Please note that all values here are machine-learned estimates of the indicated method's results, not actual calculations or measurements. Some random noise has been added.

The table lists the surrogate r²SCAN segregation energy (best interface site versus semiconductor bulk, negative values favour pile-up) for the Ti₃Rh₅ (relaxed from COD 1523696)/Si(111) heterointerface hosting one Cu atom in an interstitial position (remark: an idealized interface) as -1.1 eV.
The surrogate r²SCAN number for the bulk-to-interface transfer energy (dopant energy at the best interface site minus that in the semiconductor) of Nb₅Si₃ on Ge(100) with an extra Na atom between lattice sites at the interface (remark: an idealized interface) is about -0.93 eV.
We report the surrogate r²SCAN segregation energy per atom (most stable interface position minus a position inside the semiconductor) for Te at a site normally held by Si at the interface of W on Si(111) (remark: an idealized interface) as -2.0 eV.
Entry for interstitial Pd at the interface between Ga₂O₃ and Si(100) (remark: an idealized interface; a learned potential made the glass): surrogate r²SCAN segregation energy (minimum dopant energy over interface sites minus its energy within the semiconductor) = about -0.79 eV.
The surrogate r²SCAN result for the dopant segregation energy (positive if the dopant prefers the semiconductor interior to every interface site) of a single F interstitial located at the SiGe(110)/Zr₅Ge₃ boundary (remark: an idealized interface) is -0.7 eV.
The short answer is that the surrogate r²SCAN interface segregation energy for substitutional N at the interface of Ge(111) with an overlayer of Er₅Si₃ (remark: an idealized interface) is -4.07 eV.
For a single Ni interstitial at the boundary between Ge(100) and a film of Mg (hcp) (remark: an idealized interface), the energy of segregation (dopant at the optimal interface site minus dopant in the semiconductor) at the surrogate r²SCAN level of theory is -1.6 eV.
With exchange and correlation described by surrogate r²SCAN, the segregation energy for the N_Ge substitutional defect at the interface of Ge(100) with an overlayer of ScGe (CrB type) (remark: an idealized interface) is -3.2 eV.
If surrogate r²SCAN is used for Cl at an interstitial site at the interface that SiGe(100) forms with Hf₅Ge₃ (remark: an idealized interface), the resulting segregation energy (dopant energy at the best interface site minus that inside the semiconductor) is -2.84 eV.
Property: minimum segregation energy (interface minus semiconductor interior, at the most favourable site); system: a single Ta interstitial at the plane of contact between HfMo₂ and SiGe(100) (remark: an idealized interface); surrogate r²SCAN value: -3.33 eV.
For the best-site segregation energy for Zr at an interstitial site at an interface site in the Al₀.₇Ca₀.₃O₁.₃₅/SiGe₃(001) stack (remark: an idealized interface; a learned potential made the glass), the surrogate r²SCAN value is -5.7 eV.
The surrogate r²SCAN value of the interface segregation energy for substitutional Te on the Si site at the Si(111) face beneath a layer of K (remark: an idealized interface) is -3.0 eV.
[surrogate r²SCAN] The interface segregation energy for the B_i defect at the interface of SiGe(110) with an overlayer of Lu (hcp) (remark: an idealized interface) is -3.7 eV.
